Estimated by a model fitted to DFT

The V_In-V_In complex in CuAu-type In₀.₅Ga₀.₅As (compositionally ordered alloy) was studied in ML-HSE06 hybrid DFT (remark: shallow levels aren't counted), where its (1-/2-) double acceptor level above the valence band equals 0.53 eV.
Within estimated HSE06 hybrid DFT, the Ga_Si-Crᵢ complex in α-quartz SiO₂ (P3₂21, #154) is found to have a pairing energy (Fermi energy at the valence band edge, energy released on pairing) of 1.5 eV.
K on Cu's site next to P on O's site in Cu2O (Pn-3m) was studied in ML-estimated HSE06 hybrid DFT (remark: shallow levels aren't counted), where its (1+/0) donor level above the valence band equals 0.59 eV.
Within surrogate HSE06 hybrid DFT, the Ge_Si-Clᵢ complex in Si-I (remark: shallow levels aren't counted) is found to have a (1+/0) donor level above the valence band of 1.07 eV.